Neural-network predictions for materials that may not exist (not first-principles results):

With ML-r²SCAN with hybrid band edges, we obtain for a SrO/Si3Ge stack (remark: a learned potential made the glass; this method failed a lab check) an electron barrier of 0.9 eV.

Calculations on amorphous Nb0.8Y0.2O2.3 on InAs with ML-r²SCAN with hybrid band edges (remark: a learned potential made the glass; this method failed a lab check) yield an electron barrier of 2.2 eV.

With ML-r²SCAN with hybrid band edges, we obtain for an In0.7Ga0.3O1.09N0.27/ML WSe2 stack (remark: a learned potential made the glass; this method failed a lab check) an electron barrier of -1.3 eV.

With ML-r²SCAN with hybrid band edges, we obtain for a La0.5Zr0.5O1.5N0.17/GaN stack (remark: a learned potential made the glass; this method failed a lab check) an electron barrier of 1.5 eV.

With ML-r²SCAN with hybrid band edges, we obtain for amorphous La0.8Ta0.2O1.7 on Si3Ge (remark: a learned potential made the glass; this method failed a lab check) an electron barrier of 2.1 eV.

Calculations on a Ta0.6Sc0.4O2.1/ML MoS2 stack with ML-r²SCAN with hybrid band edges (remark: a learned potential made the glass; this method failed a lab check) yield an electron barrier of 1.6 eV.

With ML-r²SCAN with hybrid band edges, we obtain for amorphous Y0.6Ta0.4O1.9 on monolayer WSe2 (remark: a learned potential made the glass; this method failed a lab check) an electron barrier of 1.8 eV.

Calculations on a MgGeO3/4H-SiC stack with ML-r²SCAN with hybrid band edges (remark: a learned potential made the glass; this method failed a lab check) yield an electron barrier of 0.1 eV.